Ta2Ir2AlSb [I-42d] was studied in ML-r2SCAN, where its shear modulus equals 90 GPa.
Ti8N7 [Fm-3m] was studied in ML-r2SCAN, where its shear modulus equals 166 GPa.
Within ML-r2SCAN, Ti3SiO6 [Cm] is found to have a shear modulus of 75 GPa.
TmInN2 [P3m1] was studied in ML-r2SCAN, where its shear modulus equals 64 GPa.
Within ML-r2SCAN, BaYCu [Im-3m] is found to have a shear modulus of 12.3 GPa.
Within ML-r2SCAN, La3Ni2Au4 [C2/m] is found to have a shear modulus of 18.7 GPa.
Within ML-r2SCAN, La2EuB3O9 [Pnma] is found to have a shear modulus of 46.4 GPa.
TiTa5Nb4 [P4/mmm] was studied in ML-r2SCAN, where its shear modulus equals 46.6 GPa.
La6Ga4Cu3Au10 [C2] was studied in ML-r2SCAN, where its shear modulus equals 22.8 GPa.
Within ML-r2SCAN, MgHfRhSn [P4mm] is found to have a shear modulus of 34.1 GPa.
CaSbO3 [I4122] was studied in ML-r2SCAN, where its shear modulus equals 46.4 GPa.
Within ML-r2SCAN, Al3V8Co3CuAg [I4/mcm] is found to have a shear modulus of 74 GPa.